Output of a DFT surrogate (not simulated directly):

[ML-r²SCAN+rVV10] V2Li6Sr2Se5S5 (Cc): c-axis hole effective mass = 1.19 m0
[ML-r²SCAN] Sc2LaN3 (C2/m): c-axis hole effective mass = 0.75 m0
[ML-r²SCAN] SnF3 (C2/c): c-axis hole effective mass = 1.54 m0
[ML-r²SCAN+rVV10] MgBa2Se3 (Pnma): c-axis hole effective mass = 1.30 m0
[ML-r²SCAN+rVV10] Ca2BeP2 (Ibam): c-axis hole effective mass = 0.35 m0
[ML-r²SCAN+rVV10] ScBiS2Cl2 (Pmm2): c-axis hole effective mass = 3.8 m0
[ML-r²SCAN] SnLaKO4 (I4mm): c-axis hole effective mass = 5.5 m0
[ML-r²SCAN] Li5K2B7O14 (Ama2): c-axis hole effective mass = 8.7 m0
[ML-r²SCAN+U+rVV10] VOF (C2): c-axis hole effective mass = 5.2 m0
[ML-r²SCAN] GeSnUO5 (Cm): c-axis hole effective mass = 5.1 m0
[ML-r²SCAN] CsAs4F13 (I-4): c-axis hole effective mass = 9.8 m0
[ML-r²SCAN] UInAcO6 (P-31c): c-axis hole effective mass = 2.98 m0
[ML-r²SCAN+rVV10] Sr4SnI4N (R-3m): c-axis hole effective mass = 4.1 m0
[ML-r²SCAN] Be4Sr3B8H2O20 (R3c): c-axis hole effective mass = 7.8 m0
[ML-r²SCAN+rVV10] InLiP2Se6 (P-31c): c-axis hole effective mass = 3.0 m0
[ML-r²SCAN+rVV10] ScNa3H6 (P-31c): c-axis hole effective mass = 3.6 m0
[ML-r²SCAN] Ag2SrGeS4 (I-42m): c-axis hole effective mass = 0.84 m0
[ML-r²SCAN] ScYB2O6 (P-1): c-axis hole effective mass = 3.6 m0
[ML-r²SCAN] Nd2CaRb7B15O30 (R32): c-axis hole effective mass = 6.2 m0
[ML-r²SCAN+rVV10] Rb2AgAuCl6 (I4/mmm): c-axis hole effective mass = 0.47 m0
[ML-r²SCAN+rVV10] TiRb2K2S4 (Cmm2): c-axis hole effective mass = 2.98 m0
[ML-r²SCAN] MgYLaO4 (P4122): c-axis hole effective mass = 3.2 m0
[ML-r²SCAN] RuMgYBaO6 (I-4): c-axis hole effective mass = 4.6 m0
[ML-r²SCAN+rVV10] Rb3Bi3SnS8 (P-1): c-axis hole effective mass = 5.0 m0
[ML-r²SCAN+rVV10] In2GeTe4 (P-3): c-axis hole effective mass = 0.90 m0
[ML-r²SCAN+U] NiY2SiO6 (Pnma): c-axis hole effective mass = 8.2 m0
[ML-r²SCAN+U] AlBMo2O8 (Pmn21): c-axis hole effective mass = 7.6 m0
[ML-r²SCAN+rVV10] Ca3SbO5 (Pnma): c-axis hole effective mass = 4.2 m0
[ML-r²SCAN+rVV10] GaRbBr3 (P21/c): c-axis hole effective mass = 6.9 m0
[ML-r²SCAN] Bi3V4Sr5Br3O14 (Cmcm): c-axis hole effective mass = 14.4 m0
[ML-r²SCAN] TiBiSbO6 (P-31c): c-axis hole effective mass = 0.50 m0
[ML-r²SCAN] GaRaBO4 (I-4): c-axis hole effective mass = 6.2 m0